compound  space group  theory  electronic part of the relative permittivity (ε$_{el}$)
Gd(SO$_{4}$)(OH)  #14  ML-r2SCAN and HSE06  2.93
Hg$_{2}$TeO$_{5}$  #12  ML-PBE0  3.91